Learned estimates of DFT results for materials that may not exist (not calculations)

When Ce₂NiTi in I4/mmm is calculated with ML-r2SCAN, the ⟨ε_2^inter⟩ (800–2500 nm) is 54.4. We ran ML-r2SCAN and r2SCAN+rVV10 on ZrSn₂F₈ in C2/m and found that its maximum polar LO phonon wavenumber is 600 cm⁻¹. We ran ML-r2SCAN on Sc₃Mo₂Si₃ in P6₃/mcm and found that its T_vis of a 10 nm film is 22.2 %. When Pnnm PtO2(110) on F-43m BeTe(111)B, fit 2 is calculated with ML-r2SCAN+rVV10, the interface dipole is 1.66 eV. When MnNi₄Zn₃ in R3̄m is calculated with ML-r2SCAN, the tensile modulus is 173 GPa. When Sr₂TeAt₂ in P3̄m1 is calculated with ML-r2SCAN shifted to the HSE06 gap + spin-orbit coupling, the long-wavelength birefringence is 0.0100. When Mn₂TeSe in I4̄2d is calculated with ML-r2SCAN+rVV10 and r2SCAN, the peak electromechanical coupling k² of the shear thickness mode is 0.4 %. We ran ML-r2SCAN on Rb3GaV2O8 in P-3m1 and found that its hole density-of-states effective mass is 10.5 mₑ.